Machine-learning estimates for known or invented materials

Formula	Symmetry	Method	Modulus of elasticity in tension [GPa]
Zr2SiS2	P4/nmm	ML-r²SCAN	178
MoOsP	F-43m	ML-r²SCAN	268
Pt9Sr2Sb3	C2/c	ML-PBEsol	112
Pd3ZnO7	P-1	ML-r²SCAN	108
VSc5H4S4	I4/mmm	ML-r²SCAN	172
HoPdAl	P-62m	ML-PBEsol	94
La3CSe2	I4/mmm	ML-r2SCAN+rVV10	114
SbMg2Cu3	P63/mmc	ML-r²SCAN	99
Ir6Sn2C4N3O	R-3m	ML-r²SCAN	194
SnZnPb2S5	Cmc21	ML-r2SCAN+rVV10	56
Pd2Hf6Fe5Cu2Sb6	C2	ML-r²SCAN	187
Fe2Mn2Cd3Li5Rb7S14	Cm	ML-r2SCAN+rVV10	43.0